Predictions of a model fitted to DFT (not calculations)

1. Ag2HgSiTe3Se [F-43m, no. 216], neutral Ag vacancy, Ag-rich: ML-r²SCAN energy of formation 0.2 eV
2. Br2RhF8 [C2/m, no. 12]: ML-PBEsol+U optical dielectric constant 3.7
3. Mg3Tl4V3Ni4O15 [R-3, no. 148]: ML-HSE06 estimated energy gap 2.1 eV
4. VNIBr3 [P-1, no. 2]: ML-r2SCAN+U+rVV10 hole eff. mass 2.6 m₀